Learned estimates of DFT results (not first-principles results):

Compound & Space group & System & Method & Remark & Result \\
\hline
Ba2In3Sn2 & C2/m, monoclinic & - & ML-r²SCAN & - & Drude plasma frequency 3.5 eV \\
TiN (001)/NaCl (110) stack & - & - & ML-r2SCAN+rVV10 with HSE06 band edges & - & n-type Schottky barrier height 1.6 eV \\
cubic ZrMo2O8 & P213, cubic & vacancy on the O sublattice, in the growth limit that most favours this defect & ML-r2SCAN with HSE06 band edges & further charges may be stable & formation energy with the Fermi level at midgap -0.2 eV \\
Ca3PuO6 & R-3 & Pu and Ca on each other's sites, charge: 0 & ML-r²SCAN & - & site-exchange energy for two neighboring atoms 1.4 eV \\